Surrogate-model predictions

We ran ML-estimated HSE06 on a Cu_i interstitial beside arsenic on the oxygen site in alpha-quartz SiO2 in P3221 (remark: shallow levels aren't counted) and found that its transition level above valence band (+1/0) is 3.11 eV.
When the nearest-neighbour pair of substitutional Lu on the Si site and substitutional Sc on the Si site in 4H-SiC is calculated with ML-predicted HSE06 (remark: shallow levels aren't counted), the location of ε(-1/-2) above the valence band edge is 1.26 eV.